Rough figures, taken from calculations and perturbed at random.

In the approximate HSE06 hybrid DFT description of Se-vacancy-assisted migration of Se-site N in bulk 2H-WSe2 (P6_3/mmc, hexagonal, 1+ charge state), the migration barrier (within the (0 0 1) plane) is 3.72 eV.
Next is P_C-O_i in 4H-SiC (P6_3mc, hexagonal), where approximate HSE06 hybrid DFT puts the metastable transition level below conduction band (0/-1) at about 2.2 eV.
The approximate r2SCAN meta-GGA value of the binding energy (positive if they attract) (B_Al(0) + Mg_Al(-1) → B_Al–Mg_Al(-1)) for B_Al-Mg_Al in aluminum nitride AlN is about -0.22 eV.
Approximate r2SCAN meta-GGA | Mg on Ga's site next to interstitial F in wurtzite GaN (P63mc) (remark: Mg_Ga–F_i can rearrange into a lower defect) | transition level above valence band (0/-1) | 0.18 eV
